Surrogate-model predictions

{"formula": "cubic ThN(100)/orthorhombic PtSi(011) junction", "xc": "surrogate r²SCAN+rVV10", "work of separation [J/m²]": 2.7}
{"formula": "TiN(001) bonded to LaB6(111)", "xc": "surrogate r²SCAN+rVV10", "remark": "this method has passed no lab check, and failed one on pairs that react", "work of separation [J/m²]": 1}
{"formula": "cubic ThSe(100)/cubic ZrO2(111) junction", "xc": "surrogate r²SCAN+rVV10", "remark": "this method failed a lab check: work of separation", "work of separation [J/m²]": 1.2}
{"formula": "Pmn21 Cu2HgSiSe4(010) on Fm-3m NaBr(100)", "xc": "surrogate r²SCAN+rVV10", "work of separation [J/m²]": 0.2}
{"formula": "cubic Cs(111)/tetragonal In(101) junction", "xc": "surrogate r²SCAN+rVV10", "work of separation [J/m²]": 0.7}
{"formula": "cubic Rb2TeCl6(111)/cubic ZrO2(111) junction", "xc": "surrogate r²SCAN+rVV10", "work of separation [J/m²]": 0.4}
{"formula": "Pnma Ir2Si(001) on P213 RhSi(110)", "xc": "surrogate r²SCAN+rVV10", "work of separation [J/m²]": 3.7}
{"formula": "cubic Ta(100)/tetragonal InGaSb2(001) [zincblende (100)] junction", "xc": "surrogate r²SCAN+rVV10", "remark": "this method failed a lab check: work of separation", "work of separation [J/m²]": 2.8}
{"formula": "tetragonal NbRu(101)/orthorhombic TaNi3(100) junction", "xc": "surrogate r²SCAN+rVV10", "work of separation [J/m²]": 4.9}
{"formula": "cubic K(110)/tetragonal FePt(001) junction", "xc": "surrogate r²SCAN+rVV10", "work of separation [J/m²]": 1.4}
{"formula": "W(111) (Im-3m)/tetragonal AgGaS2(110) junction", "xc": "surrogate r²SCAN+rVV10", "remark": "this method failed a lab check: work of separation", "work of separation [J/m²]": 2.6}
{"formula": "tetragonal Hf5Te4(110)/cubic MnS(100) junction", "xc": "surrogate r²SCAN+rVV10", "remark": "this method failed a lab check: work of separation", "work of separation [J/m²]": 1}
{"formula": "cubic Pt(111)/tetragonal Ta5Si3(110) junction", "xc": "surrogate r²SCAN+rVV10", "work of separation [J/m²]": 5.5}
{"formula": "cubic RuS2(100)/orthorhombic CaSnO3(010) junction", "xc": "surrogate r²SCAN+rVV10", "work of separation [J/m²]": 1.2}
{"formula": "P-6m2 WN(0001) on R-3m NaScO2(10-14)", "xc": "surrogate r²SCAN+rVV10", "remark": "this method failed a lab check: work of separation", "work of separation [J/m²]": 1.6}
{"formula": "tetragonal MgF2(100)/cubic AgI(100) junction", "xc": "surrogate r²SCAN+rVV10", "work of separation [J/m²]": 0.3}
{"formula": "Ni(001) bonded to B-ended ReB2(0001)", "xc": "surrogate r²SCAN+rVV10", "remark": "this method has passed no lab check, and failed one on pairs that react", "work of separation [J/m²]": 4.5}
{"formula": "orthorhombic Pd2B(010)/cubic KZnF3(100) junction", "xc": "surrogate r²SCAN+rVV10", "remark": "this method failed a lab check: work of separation", "work of separation [J/m²]": 0.8}
{"formula": "NiAl(110) bonded to MoN(10−10)", "xc": "surrogate r²SCAN+rVV10", "remark": "this method has passed no lab check, and failed one on pairs that react", "work of separation [J/m²]": 2.2}
{"formula": "rhombohedral MoB2(10-11)/cubic LaSe(100) junction", "xc": "surrogate r²SCAN+rVV10", "work of separation [J/m²]": 2.3}
{"formula": "tetragonal MgGeAs2(110)/tetragonal BaTiO3(110) junction", "xc": "surrogate r²SCAN+rVV10", "work of separation [J/m²]": 1.2}
{"formula": "tetragonal TaNi2(110)/hexagonal Ti2InN(0001) junction", "xc": "surrogate r²SCAN+rVV10", "work of separation [J/m²]": 4.9}
{"formula": "orthorhombic As2SO6(001)/TiO2(100) (P42/mnm) junction", "xc": "surrogate r²SCAN+rVV10", "work of separation [J/m²]": 0.4}
{"formula": "I-42d MgGeP2(100) on R-3 CaSnF6(01-12)", "xc": "surrogate r²SCAN+rVV10", "work of separation [J/m²]": 0.7}